# Output of a DFT surrogate

ML-r2SCAN+rVV10 predicts that Cd2As2S6 (No. 12) has an E_form of -0.33 eV atom⁻¹.
ML-r2SCAN+rVV10 predicts that Cu5SeS4 (No. 2) has an E_form of -0.21 eV atom⁻¹.
ML-r2SCAN+rVV10 gives CsGa5MoAs3S5 (No. 78) an E_form of -0.69 eV atom⁻¹.
ML-r²SCAN gives Hf2ZrC2 (C2/m) an E_form of -0.90 eV atom⁻¹.
ML-r2SCAN+rVV10 predicts that Li2GaH5 (No. 15) has an E_form of -0.24 eV atom⁻¹.
ML-r2SCAN+U gives Cu5CdPt2O8 (No. 65) an E_form of -0.80 eV atom⁻¹.
ML-r²SCAN gives ScCoGa5 (No. 123) an E_form of -0.43 eV atom⁻¹.
ML-r2SCAN+rVV10 predicts that Ba2HfFeTeSe4 (No. 148) has an E_form of -1.60 eV atom⁻¹.
ML-r²SCAN gives Sr3Ca2Ga (No. 2) an E_form of -0.13 eV atom⁻¹.
ML-r2SCAN+rVV10 gives C12H12Br4N2O4 (C2/c) an E_form of -0.26 eV atom⁻¹.
ML-r2SCAN+rVV10 gives SrMgCdTe3 (No. 9) an E_form of -1.12 eV atom⁻¹.
ML-r²SCAN gives V5NbAu6 (No. 71) an E_form of -0.19 eV atom⁻¹.
ML-r²SCAN predicts that Ra2SiMgO6 (No. 225) has an E_form of -2.52 eV atom⁻¹.
ML-r²SCAN gives Ir2TaPd (No. 194) an E_form of -0.52 eV atom⁻¹.
ML-LDA predicts that Al12Si6Sn3C20 (No. 1) has an E_form of -0.09 eV atom⁻¹.
ML-r²SCAN predicts that YNi11Si (No. 12) has an E_form of -0.23 eV atom⁻¹.